Machine-learning estimates, not calculations

## 4H-SiC, single Ga atom replacing C immediately neighbouring an interstitial H atom
ML-HSE06 results
complex binding energy for total charge -2: -0.38 eV

## Cu2O, Ga atom at an interstitial site in charge state +1, cuprite
estimated r2SCAN results
migration barrier: 0.52 eV

## wurtzite GaN, Cl on N's site next to interstitial Be
estimated HSE06 results
charge-conserving binding energy for Cl_N(0) + Be_i(+2) → Cl_N–Be_i(+2): 0.31 eV

## α-quartz SiO2, O interstitial as a nearest neighbour of the Nb-on-Si substitution
ML-estimated HSE06 results
binding energy at E_F = mid-gap: 3.15 eV

## ZnSe [F-43m], F migration by the vacancy mechanism, zinc-blende, on Se's site, paired with a vacancy of Se, charge +1
ML-r2SCAN results
energy barrier for diffusion (excluding formation): 2.27 eV

## antiferrodistortive SrTiO3, Mg atom occupying a Sr site beside Hf at a Ti site
ML-predicted HSE06 results
pair binding energy for a Fermi level at the host's own trapped hole's level: -0.08 eV

## wurtzite ZnO, nearest-neighbour pair of a single Mo atom replacing Zn and the Mo_Zn substitutional defect
surrogate HSE06 results
remark: shallow levels aren't counted
+4/+3 ionization level above the VBM: 0.87 eV

## A-La2O3, P at a site normally held by La with one F atom in place of a host O atom as its nearest neighbour
estimated HSE06 results
remark: shallow levels aren't counted
transition level above valence band (+3/+1): 3.69 eV

## alpha-Al2O3 [R-3c], Sb substituting for Al as a nearest neighbour of a single C atom replacing Al
ML-predicted HSE06 results
binding energy (positive if they attract) (C_Al(-3) + Sb_Al(0) → C_Al–Sb_Al(-3)): 2.59 eV

## zinc-blende GaAs [F-43m], Y_Ga-H_i complex
ML-estimated HSE06 results
remark: shallow levels aren't counted
transition level above valence band (+1/-1): 0.88 eV

## zircon, ZrSiO4, C on O's site next to Ca on Zr's site
estimated HSE06 results
energy released by the reaction C_O(+2) + Ca_Zr(-2) → C_O–Ca_Zr(0): 1.94 eV

## β-Si3N4 [P63/m], nearest-neighbor pair of Zn substituting for Si and P on the Si site
ML-HSE06 results
remark: shallow levels aren't counted
thermodynamic -3/-5 level above the valence band: 5.77 eV